Estimates for ideal, clean interfaces

| crystal | functional | remark | work of separation [J/m²] |
|---|---|---|---|
| HoTl(111) [Pm-3m]/V5Si3(101) [I4/mcm] interface | ML-predicted r²SCAN+rVV10 | - | 3.07 |
| Bi(0001) deposited on Ni2B(101) (CuAl2 type) | ML-predicted r²SCAN+rVV10 | this method has passed no lab check, and failed one on pairs that react | 1.89 |
| TiN(100) [Fm-3m]/PbClF(001) [P4/nmm] interface | ML-predicted r²SCAN+rVV10 | this method failed a lab check: work of separation | 0.64 |
| Cd(0001) deposited on AlF3(10−10) (rhombohedral trifluoride type) | ML-predicted r²SCAN+rVV10 | this method failed a lab check: a work of adhesion's change between two substrates | 0.24 |
| Ba3GeO(010) [Pnma]/RbI(100) [Fm-3m] interface | ML-predicted r²SCAN+rVV10 | - | 0.46 |
| La(100) [Fm-3m]/Ba3GeO(010) [Pnma] interface | ML-predicted r²SCAN+rVV10 | this method failed a lab check: work of separation | 1.11 |
| Li(110) on GeO2(0001) (quartz structure) | ML-predicted r²SCAN+rVV10 | this method failed a lab check: a work of adhesion's change between two substrates | 2.35 |
| NbAs2(20-1) [C2/m]/Re(0001) [P63/mmc] interface | ML-predicted r²SCAN+rVV10 | - | 3.26 |
| VB2(10-11) [P6/mmm]/FePt(100) [P4/mmm] interface | ML-predicted r²SCAN+rVV10 | - | 4.42 |
| I4/mmm Pt2Si(100) on P-4m2 InGaP2(001) [zincblende (100)] | ML-predicted r²SCAN+rVV10 | this method failed a lab check: work of separation | 1.65 |
| Ca(001) deposited on LiGaO2(100) (β-NaFeO2 type) | ML-predicted r²SCAN+rVV10 | this method failed a lab check: a work of adhesion's change between two substrates | 2.37 |
| CaTi2O4(001) [Cmcm]/Ni2Ge(001) [Pnma] interface | ML-predicted r²SCAN+rVV10 | - | 1.91 |